{"compound": "LaY3In2N6", "space_group": "C2/m", "system": "Zr on Y's site", "method": "ML-hybrid DFT (HSE06)", "remark": "further charges may be stable", "transition level above valence band (+1/0) [eV]": 2.14}
{"compound": "Ba2SnS4", "space_group": "Ama2", "system": "Sn on Ba's site", "method": "ML-r2SCAN+rVV10 with HSE06 band edges", "remark": "further charges may be stable", "transition level above valence band (+1/0) [eV]": 0.82}
{"compound": "LiRu3O8", "space_group": "P21/c", "system": "O vacancy", "method": "ML-hybrid DFT (HSE06)", "remark": "further charges may be stable", "transition level above valence band (+1/0) [eV]": 1.12}
{"compound": "Ag2TaSbO6", "space_group": "P23", "system": "interstitial H", "method": "ML-DD-RSH-CAM", "remark": "further charges may be stable", "transition level above valence band (+1/0) [eV]": 4.00}
{"compound": "LaLuO₃ (lanthanum lutetium oxide)", "space_group": "Pnma, orthorhombic", "system": "Zr replacing La (Zr_La)", "method": "ML-hybrid DFT (HSE06)", "remark": "further charges may be stable", "transition level above valence band (+1/0) [eV]": 4.93}
{"compound": "Al₂CaO₆Ti", "space_group": "R3, rhombohedral", "system": "Al antisite on the Ca site (Al_Ca)", "method": "ML-hybrid DFT (HSE06)", "remark": "further charges may be stable", "transition level above valence band (+1/0) [eV]": 4.09}
{"compound": "Tl3C4O4F4", "space_group": "Fmmm", "system": "interstitial Tl", "method": "ML-hybrid DFT (HSE06)", "remark": "further charges may be stable", "transition level above valence band (+1/0) [eV]": 2.76}
{"compound": "AgCuIn2S4", "space_group": "Pc", "system": "V on In's site", "method": "ML-hybrid DFT (HSE06)", "remark": "further charges may be stable", "transition level above valence band (+1/0) [eV]": 0.19}